Machine-learning estimates, not calculations

When Hf_i diffusion in In2O3 (indium oxide) [Ia-3, No. 206] (bixbyite, q = +2) is calculated with ML-r2SCAN, the migration barrier is 1.87 eV. We ran ML-estimated HSE06 on the scandium–vacancy pair moving on the carbon sublattice in SiC (silicon carbide) [P63mc, No. 186] (4H, q = -2) and found that its migration barrier is 4.24 eV. When S_i diffusion in SnO (tin monoxide) [P4/nmm, No. 129] (tetragonal, q = -2) is calculated with surrogate r2SCAN, the migration barrier is 0.41 eV. We ran ML-predicted r2SCAN on Fe_i diffusion in ZnTe (zinc telluride) [F-43m, No. 216] (zinc-blende, q = +1) and found that its migration barrier is 0.4 eV. We ran ML-estimated HSE06 on Te_i diffusion in GaP (gallium phosphide) [F-43m, No. 216] (zinc-blende, q = +2) and found that its migration barrier is 1.49 eV. When the copper–vacancy pair moving on the lanthanum sublattice in La2O3 (lanthanum oxide) [P-3m1, No. 164] (hexagonal, q = -5) is calculated with surrogate r2SCAN, the migration barrier is 1.29 eV. When the arsenic–vacancy pair moving on the oxygen sublattice in HfO2 (hafnium oxide) [Pca21, No. 29] (polar orthorhombic, q = -1) is calculated with surrogate HSE06, the migration barrier is 3.44 eV. When As_i diffusion in Y3Al5O12 (YAG) [Ia-3d, No. 230] (garnet, q = -1) is calculated with ML-r2SCAN, the migration barrier is 0.71 eV. We ran ML-HSE06 on the carbon–vacancy pair moving on the zinc sublattice in ZnO (zinc oxide) [P63mc, No. 186] (wurtzite, q = 0) and found that its migration barrier is 2.67 eV. We ran ML-HSE06 on Ag_i diffusion in HfZrO4 (HZO) [Pc, No. 7] (ordered ferroelectric, q = 0) and found that its migration barrier is 1.19 eV. When Au_i diffusion in Si3N4 (silicon nitride) [P63/m, No. 176] (β-phase, q = 0) is calculated with ML-HSE06, the migration barrier is 0.25 eV. When Co_i diffusion in TiO2 (titanium dioxide) [P42/mnm, No. 136] (rutile, q = +2) is calculated with ML-HSE06, the migration barrier is 0.63 eV. When Mo_i diffusion in Si2N2O (disilicon dinitride oxide) [Cmc21, No. 36] (orthorhombic, q = 0) is calculated with surrogate HSE06, the migration barrier is 0.74 eV. We ran ML-predicted HSE06 on Co_i diffusion in ZrO2 (zirconia) [P21/c, No. 14] (monoclinic, q = +2) and found that its migration barrier is 3.11 eV. We ran ML-r2SCAN on the sodium–vacancy pair moving on the gallium sublattice in GaN (gallium nitride) [P63mc, No. 186] (wurtzite, q = -5) and found that its migration barrier is 2.19 eV. We ran ML-r2SCAN on the selenium–vacancy pair moving on the nitrogen sublattice in AlN (aluminum nitride) [P63mc, No. 186] (wurtzite, q = +2) and found that its migration barrier is 4.8 eV. We ran ML-estimated r2SCAN on Co_i diffusion in Al2O3 (alumina) [C2/m, No. 12] (θ-phase, q = +1) and found that its migration barrier is 0.29 eV. When the titanium–vacancy pair moving on the boron sublattice in BAs (boron arsenide) [F-43m, No. 216] (zinc-blende, q = -2) is calculated with ML-r2SCAN, the migration barrier is 3.7 eV. We ran estimated r2SCAN on the gallium–vacancy pair moving on the aluminum sublattice in AlAs (aluminum arsenide) [F-43m, No. 216] (zinc-blende, q = -3) and found that its migration barrier is 1.92 eV. When W_i diffusion in Ga2O3 (gallium oxide) [C2/m, No. 12] (β-phase, q = +4) is calculated with ML-r2SCAN, the migration barrier is 1.42 eV. We ran ML-r2SCAN on the iodine–vacancy pair moving on the ruthenium sublattice in Ru (ruthenium) [P63/mmc, No. 194] (hcp) and found that its migration barrier is 2.37 eV. When Ta migration by the vacancy mechanism in CdTe [F-43m] (zinc-blende, on Cd's site, paired with a vacancy of Cd, charge +1) is calculated with ML-estimated r2SCAN, the migration barrier is 1.52 eV. When Ta_i diffusion in LaAlO3 (lanthanum aluminate) [R-3c, No. 167] (rhombohedral, q = +5) is calculated with ML-predicted HSE06, the migration barrier is 3.12 eV. We ran estimated r2SCAN on the iodine–vacancy pair moving on the oxygen sublattice in HfSiO4 (hafnium silicate) [I41/amd, No. 141] (zircon-type, q = +3) and found that its migration barrier is 3.47 eV. We ran surrogate HSE06 on the tungsten–vacancy pair moving on the silicon sublattice in Si (silicon) [Fd-3m, No. 227] (diamond-cubic, q = 0) and found that its migration barrier is 2.41 eV. When N_i diffusion in GeO2 (germanium dioxide) [P3121, No. 152] (α-quartz, q = +1) is calculated with ML-predicted r2SCAN, the migration barrier is 1.62 eV. We ran ML-predicted r2SCAN on the strontium–vacancy pair moving on the scandium sublattice in Sc2O3 (scandium oxide) [Ia-3, No. 206] (bixbyite, q = -4) and found that its migration barrier is 2.69 eV. When Br_i diffusion in ZnS (zinc sulfide) [F-43m, No. 216] (zinc-blende, q = -1) is calculated with ML-estimated r2SCAN, the migration barrier is 0.95 eV. We ran estimated r2SCAN on the aluminum–vacancy pair moving on the silicon sublattice in TiSi2 (titanium disilicide) [Fddd, No. 70] (C54) and found that its migration barrier is 1.04 eV. We ran ML-estimated HSE06 on Fe_i diffusion in GaAs (gallium arsenide) [F-43m, No. 216] (zinc-blende, q = 0) and found that its migration barrier is 0.51 eV. When Pd_i diffusion in ZnSe (zinc selenide) [F-43m, No. 216] (zinc-blende, q = 0) is calculated with ML-predicted HSE06, the migration barrier is 0.46 eV. We ran surrogate r2SCAN on C_i diffusion in MgO (magnesium oxide) [Fm-3m, No. 225] (rock-salt, q = -2) and found that its migration barrier is 2.1 eV.